Predictions of a model fitted to DFT.

ML-r2SCAN run on Hg3CsPCl2O8 (No. 2) finished: predicted gap slope with log volume = -0.6 eV
ML-r2SCAN run on Sn2CoLa5 (No. 55) finished: formation energy with spin-orbit coupling = -0.6 eV/atom
ML-r2SCAN run on Sn3Cu7 (No. 12) finished: daylight through a 10 nm film = 23 %
ML-r2SCAN run on Co4Y2TeSe (No. 48) finished: rms Fermi velocity = 2.4 ×10⁵ m/s
ML-r2SCAN run on OsSbS (C2/c) finished: Debye temperature of the mean phonon frequency = 429 K
ML-r2SCAN run on InGa3Ca3 (No. 63) finished: interband ε2 (1.25 eV) = 27
ML-r2SCAN run on Zn3NiCa2Ge4 (No. 115) finished: wavelength (dip in reflectance) = 555 nm
ML-r2SCAN run on Bi4Ti2CaO11 (No. 12) finished: r2SCAN gap without the coupling = 2.6 eV